Rough figures, taken from calculations and perturbed at random

carbon (C) (space group Fd3̄m), Si_C-B_C pair by approximate HSE06 hybrid DFT → binding energy ((B_C–Si_C)[-] from B_C[-] + Si_C[0], isolated defects minus complex) -1.5 eV
sapphire (aluminium oxide), Zr_Al-Mg_Al pair by approximate HSE06 hybrid DFT → binding energy ((Mg_Al–Zr_Al)[+] from Mg_Al[0] + Zr_Al[+], isolated defects minus complex) -0.04 eV
monoclinic HfO2 (space group P21/c), C on O's site next to C on O's site by approximate HSE06 hybrid DFT (remark: a level of C_O–C_O may be missing) → binding energy ((C_O–C_O)[4-] from C_O[2-] + C_O[2-], isolated defects minus complex) -1.28 eV
wurtzite gallium(III) nitride (space group P6₃mc), Nᵢ-Nᵢ pair by approximate HSE06 hybrid DFT → binding energy (neutral defects, isolated defects minus complex) 1.67 eV
tetragonal germanium oxide, Hᵢ-As_Ge pair by approximate HSE06 hybrid DFT → binding energy (neutral defects, isolated defects minus complex) 1.65 eV
antiferrodistortive strontium titanium oxide, Vac_O-Fe_Ti pair by approximate HSE06 hybrid DFT (remark: sensitive to the host's soft mode; the perfect host can distort, which the reference lacks) → binding energy ((Fe_Ti–Vac_O)[+] from Fe_Ti[-] + Vac_O[2+], isolated defects minus complex) 0.61 eV
indium gallium zinc oxide (InGaZnO₄) (space group P2/m), Vac_Ga-Hf_In pair, modeled as an ordered alloy by approximate HSE06 hybrid DFT (remark: Hf_In–v_Ga(+2) can rearrange into a lower defect; the host may rearrange around Hf_In–v_Ga(+2); Hf_In–v_Ga can rearrange into a lower defect; the host may rearrange around v_Ga(0); v_Ga can rearrange into a lower defect) → binding energy ((Hf_In–Vac_Ga)[2+] from Hf_In[+] + Vac_Ga[0] + h⁺, isolated defects minus complex) 0.87 eV
HfSiO4 (space group I41/amd), Al on Si's site next to Si on Hf's site by approximate HSE06 hybrid DFT (remark: Al_Si–Si_Hf can rearrange into a lower defect) → binding energy ((Al_Si–Si_Hf)[-] from Al_Si[-] + Si_Hf[0], isolated defects minus complex) 0.57 eV
beta-gallia, Hᵢ-Vac_Ga pair by approximate HSE06 hybrid DFT (remark: v_Ga–H_i(+2) can rearrange into a lower defect; the host may rearrange around v_Ga–H_i(+2); v_Ga–H_i can rearrange into a lower defect; v_Ga(+1) can rearrange into a lower defect; the host may rearrange around v_Ga(+1); v_Ga can rearrange into a lower defect) → binding energy ((Vac_Ga–Hᵢ)[2+] from Vac_Ga[+] + Hᵢ[+], isolated defects minus complex) 1.14 eV
hafnium zirconate (HfZrO₄) (space group Pc), W_Hf-La_Zr pair, modeled as an ordered alloy by approximate HSE06 hybrid DFT → binding energy ((La_Zr–W_Hf)[0] from La_Zr[-] + W_Hf[+], isolated defects minus complex) 0.85 eV
zinc-blende GaSb (space group F-43m), Zn on Ga's site next to a vacancy of Sb by approximate HSE06 hybrid DFT (remark: the host may rearrange around Zn_Ga–v_Sb(-2); v_Sb(-1) can rearrange into a lower defect; v_Sb can rearrange into a lower defect) → binding energy ((Zn_Ga–Vac_Sb)[2-] from Zn_Ga[-] + Vac_Sb[-], isolated defects minus complex) 0.1 eV
cuprite dicopper oxide, Vac_O-N_O pair by approximate HSE06 hybrid DFT → binding energy (neutral defects, isolated defects minus complex) -0.37 eV